Formula; Space group; Case; Functional; Remark; Result
Ga2SbAs; I-42d; -; ML-r²SCAN+rVV10; -; r2SCAN-BTE orientationally averaged lattice thermal conductivity at room temperature in the isotopically pure limit 23.1 W m⁻¹ K⁻¹
amorphous Ga-Ta-Se-Te (26 at.% Ta, 25 at.% Se and 17 at.% Te, balance Ga); -; -; ML-r²SCAN+rVV10; a learned potential made the glass; energy of formation -0.37 eV per atom
Zn2P; Im-3m; -; ML-r²SCAN+rVV10; -; predicted energy band gap 0.00 eV
cubic Sc4C3(100)/tetragonal CuGaS2(110) heterojunction, lattice match 2; -; -; ML-r²SCAN+rVV10 with HSE06 band edges; -; E_v(Sc4C3) - E_v(CuGaS2) 1.21 eV
amorphous Fe84W9P7; -; -; ML-r2SCAN meta-GGA; a learned potential made the glass; material density 8.86 g/cc
MgZn26O27(110) slab; F-43m; -; ML-r2SCAN meta-GGA; -; IP 6.10 eV
Ba2Zr3O8; C2/m; -; ML-r2SCAN meta-GGA; -; total (electronic + ionic) dielectric constant 18.0
Al0.375Ga0.625Sb/In0.5Al0.5As0.5Sb0.5 heterostructure, (001) orientation, at the in-plane lattice constant of GaSb; -; -; ML-HSE06 with spin–orbit coupling; this method failed a lab check; E_c(In0.5Al0.5As0.5Sb0.5) - E_c(Al0.375Ga0.625Sb) -0.37 eV
BaGa2Sn2; I4/mmm; -; ML-r2SCAN meta-GGA; -; enthalpy of formation -0.40 eV per atom
Cu with N in solid solution (450 K); -; -; ML-r2SCAN meta-GGA; -; grain boundary segregation free energy -0.66 eV
MgPdTeO6; P312; -; ML-HSE06 hybrid DFT; -; predicted energy band gap 3.39 eV
Bi12GeS20; Pc; one bismuth and one germanium atom with their lattice sites swapped, charge: 0; ML-r2SCAN meta-GGA; -; total energy change on exchanging the positions of two nearby atoms 1.52 eV
LaCuMg2S4; P1; -; ML-HSE06 hybrid DFT; -; predicted energy band gap 2.38 eV
dolomite-type MnSn(BO3)2; -; -; ML-r2SCAN meta-GGA; without LO-TO splitting; maximum zone-center phonon frequency (no LO-TO splitting) 1246 cm^-1
tetragonal LaOBr(001)/cubic SrF2(111) heterojunction; -; -; ML-r²SCAN+rVV10 with HSE06 band edges; -; E_v(LaOBr) - E_v(SrF2) 1.80 eV
Sr4LaYTi4O14; R-3m; -; ML-HSE06 hybrid DFT; -; predicted energy band gap 0.00 eV
2L-NbPS4; -; -; ML-r²SCAN+rVV10; this method failed a lab check; work of separation W_sep 0.257 J/m^2
W(110) in contact with MgF2(110) (rutile type); -; -; ML-r²SCAN+rVV10; this method failed a lab check; W_sep 0.74 J/m^2
Ga2IrTa3O12; P2_1/c; -; ML-r2SCAN meta-GGA; without LO-TO splitting; maximum zone-center phonon frequency (no LO-TO splitting) 869 cm^-1
Mn4AlSi3N8; I4mm; -; ML-r²SCAN, quasi-harmonic to first order; -; direction-averaged linear expansion coefficient α_L(300 K) computed with the r2SCAN functional 5.5 10⁻⁶/K
Si3O3N2; Cmc21; N vacancy; ML-r²SCAN with HSE06 band edges; further charges may be stable; charge-state transition level (+/0) referenced to the VBM 3.23 eV
Nd3Cu3Sb4; I-43d; -; ML-r2SCAN meta-GGA; -; shear modulus G 53 GPa
Cu(110)–1L SnS interface; -; -; ML-r²SCAN+rVV10; -; unrelaxed interfacial cleavage energy 1.42 J/m^2
Ba0.5Sr0.5TiO3/SrHfO3 heterostructure, (001) orientation, at the in-plane lattice constant of KTaO3; -; -; an ML model of a dielectric-dependent hybrid with spin–orbit coupling; this method failed a lab check; E_c(SrHfO3) - E_c(Ba0.5Sr0.5TiO3) 2.32 eV
SrCaHgSn(101) slab; P4/nmm; -; ML-RPBE; -; DFT-RPBE adsorption energy E_ads of O -1.02 eV
K3Sr9Ga2Sn6As15; C2/c; potassium vacancy, in the growth that favours it most; ML-r²SCAN+rVV10 with HSE06 band edges; further charges may be stable; defect formation energy E^f for a mid-gap Fermi level 0.52 eV
SrLaInO4; Pca2_1; lanthanum-site magnesium; ML-r²SCAN with HSE06 band edges; further charges may be stable; acceptor ionization energy (0/-) 0.93 eV
LaMnB2; Cmcm; -; ML-r2SCAN meta-GGA; -; predicted energy band gap 0.00 eV
V8CrCo2Pd2; Cmmm; -; ML-r2SCAN meta-GGA; -; Drude plasma frequency 2.74 eV
amorphous Si-H-Zr (31 at.% H and 27 at.% Zr, balance Si, ρ = 2.505 g/cm³); -; -; ML-r²SCAN+rVV10; a learned potential made the glass; Young's modulus 135 GPa
In0.5Ga0.5As/In0.375Al0.625As0.8125P0.1875 heterostructure, (001) orientation, at the in-plane lattice constant of GaSb; -; -; ML-HSE06 with spin–orbit coupling; this method failed a lab check; E_c(In0.375Al0.625As0.8125P0.1875) - E_c(In0.5Ga0.5As) 0.76 eV
In6MoO12; R-3; molybdenum-on-indium antisite defect; ML-HSE06 hybrid DFT; further charges may be stable; acceptor ionization energy (0/-) 3.47 eV